Machine-learning estimates, not calculations

a Pd3Sn(100) [Pm-3m]/manganese antimonide (10-10) [P6_3/mmc] junction was studied in surrogate r2SCAN+rVV10, where its W_sep equals 2.62 J/m^2.
Pm-3m CoAl(110) on P63/mmc NiSb(0001) was studied in surrogate r2SCAN+rVV10, where its W_sep equals 3.43 J/m^2.